Rough figures, taken from calculations and perturbed at random

According to approximate HSE06, substitutional Hf on the Al site and the N vacancy side by side in wurtzite AlN (remark: Hf_Al–v_N(+4) may not be converged; at or just beyond a band edge in HSE06) has a E(+4/+3) − E_VBM of -0.15 eV. According to approximate HSE06, the W-on-Hf substitution as a nearest neighbour of the Ca-on-Hf substitution in monoclinic HfO2 (remark: the host may rearrange around Ca_Hf–W_Hf(+3); the host may rearrange around Ca_Hf–W_Hf(+2)) has a ε(+3/+2) above the valence band maximum of -0.18 eV. At the approximate HSE06 level, an extra, interstitial N atom in 4H-SiC (P63mc) (remark: N_i can rearrange into a lower defect) shows a ε(+2/+1) above the valence band maximum of 0.55 eV. At the approximate HSE06 level, the V_C-H_i pair in C (Fd-3m) shows an energy of the -1/-2 transition above the valence band top of 4.35 eV.